Machine-learning estimates for materials that may not exist (not simulated directly):

compound, theory, remark, interface separation energy [J/m2]
"rhombohedral As(0001)/orthorhombic ScGe(001), fit 3", ML-r²SCAN+rVV10, this method failed a lab check, 0.9